* Co12Pd3Pt in R-3m, #166: ML-r2SCAN average phonon wavenumber 183 cm-1
* Cs33Gd3Ti6O34 in R3, #146: ML-r2SCAN magnon energy bandwidth 0.160 meV
* Hf5In2Pt in I4/mmm, #139: ML-r2SCAN longitudinal sound velocity 3.84 km/s
* CaPdTeO6 in P-31c: ML-r2SCAN electron effective mass along the c axis 9.1 m_e